According to ML-r²SCAN, a single palladium impurity atom in Ta (tantalum) (Im-3m) has a solution energy referenced to the solute's elemental chemical potential of -0.74 eV.
At the ML-r2SCAN+rVV10 level, a single iron impurity atom in Sb (antimony) (C2/m) shows a solution energy referenced to the solute's elemental chemical potential of 1.54 eV.
According to ML-r²SCAN, a dilute Ta solute in Ti (P63/mmc) has a solution energy referenced to the solute's elemental chemical potential of 0.33 eV.
At the ML-r²SCAN level, a single antimony impurity atom in Mn (manganese) (P6/mmm) shows a solution energy referenced to the solute's elemental chemical potential of -0.05 eV.
According to ML-r²SCAN, a dilute Co solute in Nb (Im-3m) has a solution energy referenced to the solute's elemental chemical potential of 0.27 eV.
At the ML-r²SCAN level, a single copper impurity atom in A15 tungsten shows a solution energy referenced to the solute's elemental chemical potential of 1.23 eV.
According to ML-r²SCAN, a single germanium impurity atom in bcc rhenium has a solution energy referenced to the solute's elemental chemical potential of 0.52 eV.
According to ML-r²SCAN, a dilute Pd solute in Au (Fm-3m) has a solution energy referenced to the solute's elemental chemical potential of -0.25 eV.